## monoclinic Sn$_{2}$(OH)$_{2}$I$_{6}$·5H$_{2}$O (C2/c, #15)
ML-r2SCAN+rVV10 results
effective mass of electrons: 0.64 m_e

## tetragonal Br$_{7}$Fr$_{3}$Sn$_{2}$ (I4/mmm, #139)
ML-r2SCAN+rVV10 results
effective mass of electrons: 0.243 m_e

## Ba8Sb4OF2 (R3m)
ML-r2SCAN+rVV10 results
effective mass of electrons: 0.60 m_e

## cubic F$_{6}$Li$_{2}$PbZn (Fm-3m, #225)
ML-r2SCAN meta-GGA results
effective mass of electrons: 0.92 m_e

## monoclinic Na$_{2}$Se$_{6}$UY$_{2}$ (Pm, #6)
ML-r2SCAN+rVV10 results
effective mass of electrons: 7.9 m_e

## orthorhombic AlBaH$_{6}$K (Pnma, #62)
ML-r2SCAN meta-GGA results
effective mass of electrons: 0.62 m_e

## cubic Ba$_{3}$F$_{13}$ORh$_{3}$ (Pn-3m, #224)
ML-r2SCAN+rVV10 results
effective mass of electrons: 3.0 m_e

## monoclinic BaCK$_{2}$Se$_{3}$Te (Cm, #8)
ML-r2SCAN+rVV10 results
effective mass of electrons: 0.71 m_e

## monoclinic Ag$_{5}$Ra$_{2}$S$_{6}$Y (C2/m, #12)
ML-r2SCAN meta-GGA results
effective mass of electrons: 0.46 m_e

## monoclinic KO$_{7}$P$_{2}$Sm (P2$_{1}$/c, #14)
ML-r2SCAN meta-GGA results
effective mass of electrons: 0.57 m_e

## monoclinic F$_{6}$InKZn (C2/m, #12)
ML-r2SCAN+U results
effective mass of electrons: 0.61 m_e

## Ca2LiPbCl8 (P-1)
ML-r2SCAN+rVV10 results
effective mass of electrons: 5.0 m_e

## orthorhombic K$_{2}$PaS$_{3}$ (Immm, #71)
ML-r2SCAN+rVV10 results
effective mass of electrons: 6.8 m_e

## monoclinic ScMn$_{3}$H$_{6}$C$_{4}$O$_{9}$ (P2$_{1}$/c, #14)
ML-r2SCAN+U results
effective mass of electrons: 9.5 m_e

## Ba10Sr5V10Fe5O42 (C2)
ML-r2SCAN+U results
effective mass of electrons: 3.8 m_e

## Li3BiSe3 (R-3)
ML-r2SCAN+rVV10 results
effective mass of electrons: 0.65 m_e

## Sr2PtO3 (Immm)
ML-r2SCAN+rVV10, without spin-orbit coupling, over all directions results
effective mass of electrons: 0.43 m_e

## monoclinic C$_{12}$H$_{16}$F$_{2}$O$_{4}$Se (C2, #5)
ML-r2SCAN+rVV10 results
effective mass of electrons: 6.1 m_e

## rhombohedral BeF$_{6}$PbPd (R-3c, #167)
ML-r2SCAN+U+rVV10 results
effective mass of electrons: 16.6 m_e

## orthorhombic Be$_{3}$N$_{6}$Sr$_{4}$Zr (Pbam, #55)
ML-r2SCAN meta-GGA results
effective mass of electrons: 0.50 m_e

## Ge18H17ClFNOS (P21)
ML-r2SCAN+rVV10 results
effective mass of electrons: 1.08 m_e

## CuMoWO6 (P-31c)
ML-r2SCAN meta-GGA results
effective mass of electrons: 2.43 m_e

## Ca2PdH4 (Pnma)
ML-r2SCAN meta-GGA results
effective mass of electrons: 0.80 m_e

## SrGaF5 (P21)
ML-r2SCAN meta-GGA results
effective mass of electrons: 0.60 m_e

## KLiBeTe2 (P21/m)
ML-r2SCAN+rVV10 results
effective mass of electrons: 0.64 m_e

## monoclinic FeMnO$_{7}$Rb$_{3}$Ta (P2$_{1}$/c, #14)
ML-r2SCAN+U results
effective mass of electrons: 5.5 m_e

## cubic Cr$_{2}$O$_{6}$VZn (F-43m, #216)
ML-r2SCAN+U results
effective mass of electrons: 4.0 m_e

## trigonal Mg$_{4}$O$_{9}$V$_{2}$ (P-3c1, #165)
ML-r2SCAN meta-GGA results
effective mass of electrons: 5.6 m_e

## triclinic Ag$_{2}$Cl$_{18}$KLi$_{2}$NaPd$_{6}$ (P-1, #2)
ML-r2SCAN meta-GGA results
effective mass of electrons: 2.9 m_e

## Ba4GeSb4 (Fd-3m)
ML-r2SCAN+rVV10 results
effective mass of electrons: 0.54 m_e

## tetragonal Fr$_{2}$N$_{4}$NbTa (P-4n2, #118)
ML-r2SCAN meta-GGA results
effective mass of electrons: 0.54 m_e

## orthorhombic Ba$_{4}$GaO$_{8}$Sb (Cmmm, #65)
ML-r2SCAN meta-GGA results
effective mass of electrons: 0.44 m_e